crystal	space group	system	method	remark	result
CaSnO₃/YInO₃ heterojunction, pseudomorphic on La₀.₅Y₀.₅ScO₃(001)	-	-	an ML model of a dielectric-dependent hybrid+SOC	this method failed a lab check	conduction band offset E_c(YInO₃) − E_c(CaSnO₃) 1.01 eV
Sc4RhCu2Al	R-3m	-	ML-r²SCAN	-	plasma frequency 3.78 eV
tetragonal Pd₆MnTa	No. 123	(111) face	ML-r²SCAN	-	surface energy σ 1.97 J m-2
C2/c LaNbO4(22-1) on F-43m InP(110)	-	-	ML-r2SCAN+rVV10 with HSE06 band edges	-	valence band offset E_v(LaNbO₄) − E_v(InP) -2.79 eV